Machine-learning estimates for known or invented materials (not simulated directly):

We ran ML-r2SCAN+rVV10 with HSE06 band edges on Au(001) on BaF₂(111) (fluorite type) and found that its electron barrier is 4.36 eV. We ran ML-r2SCAN+rVV10 with HSE06 band edges on Ir(111) on ZnF2(100) (rutile structure) and found that its electron barrier is 2.29 eV. When RuAl(110) on HfGeO₄(112) (scheelite type) is calculated with ML-r2SCAN+rVV10 with HSE06 band edges, the electron barrier is 2.63 eV. When Co(0001) on ZnO(101̄0) (wurtzite type) is calculated with ML-r2SCAN+rVV10 with HSE06 band edges, the electron barrier is 0.14 eV. We ran ML-r2SCAN+rVV10 with HSE06 band edges on Cd(0001) on MgGa₂O₄(001) (spinel type) and found that its electron barrier is 1.22 eV. When Ni(001) on CaZrO₃(001) (orthorhombic perovskite type) is calculated with ML-r2SCAN+rVV10 with HSE06 band edges, the electron barrier is 1.85 eV. When NiAl(110) on Nb₂O₅(110) (B-type pentoxide type) is calculated with ML-r2SCAN+rVV10 with HSE06 band edges, the electron barrier is 0.69 eV. When Nb(110) on La2SiO5(100) (X1 oxyorthosilicate structure) is calculated with ML-r2SCAN+rVV10 with HSE06 band edges, the electron barrier is 1.80 eV.